Surrogate-model predictions

ML-HSE06 predicts that the Li_Al substitutional defect and Sc on the Al sublattice side by side in alpha-Al2O3 (R-3c) has a binding energy for E_F pinned at mid-gap of 0.21 eV.

ML-estimated HSE06 gives the Hf_Ge-Cl_i pair in α-quartz GeO2 a complex binding energy, Hf_Ge(0) + Cl_i(0) → Hf_Ge–Cl_i(0) of 0.64 eV.